# ML estimates (not first-principles results)

We ran ML-DFT (r2SCAN) on MnPd2Cd (P2/m) and found that its imaginary part of the interband dielectric function at 1 eV is 35.4.
We ran ML-DFT (r2SCAN) on Ti3La4Ga4 (Immm) and found that its imaginary part of the interband dielectric function at 1 eV is 33.8.
When NiSi6 (Cmcm) is calculated with ML-DFT (r2SCAN), the imaginary part of the interband dielectric function at 1 eV is 20.3.
When Ba3Ca5Al15Ru3Au3 (I212121) is calculated with ML-DFT (r2SCAN), the imaginary part of the interband dielectric function at 1 eV is 29.6.
We ran ML-DFT (r2SCAN) on Co2Sc3 (P-3m1) and found that its imaginary part of the interband dielectric function at 1 eV is 28.5.
When Y5GeS4 (C2/m) is calculated with ML-DFT (r2SCAN), the imaginary part of the interband dielectric function at 1 eV is 3.59.
We ran ML-DFT (r2SCAN) on YCo3Si2 (P-62m) and found that its imaginary part of the interband dielectric function at 1 eV is 35.3.
When Ba20AlPt3 (P-4m2) is calculated with ML-DFT (r2SCAN), the imaginary part of the interband dielectric function at 1 eV is 24.4.
When Ta2Pt9Ga (P4/mmm) is calculated with ML-DFT (r2SCAN), the imaginary part of the interband dielectric function at 1 eV is 26.8.
When Sc4CoPt2 (R-3m) is calculated with ML-DFT (r2SCAN), the imaginary part of the interband dielectric function at 1 eV is 31.6.
We ran ML-DFT (r2SCAN) on CrCu2Pt (P4/mmm) and found that its imaginary part of the interband dielectric function at 1 eV is 37.9.
We ran ML-r2SCAN+rVV10 on Sc5Sb3O (Pmmm) and found that its imaginary part of the interband dielectric function at 1 eV is 18.7.
We ran ML-DFT (r2SCAN) on ThNi2Ge2 (I4/mmm) and found that its imaginary part of the interband dielectric function at 1 eV is 16.9.
When CaPt3Si2 (C2/m) is calculated with ML-DFT (r2SCAN), the imaginary part of the interband dielectric function at 1 eV is 42.3.
We ran ML-DFT (r2SCAN) on Y5NiSn4 (P4/mmm) and found that its imaginary part of the interband dielectric function at 1 eV is 28.8.
We ran ML-DFT (r2SCAN) on Sc2Pd7GaSi3 (I-4m2) and found that its imaginary part of the interband dielectric function at 1 eV is 36.6.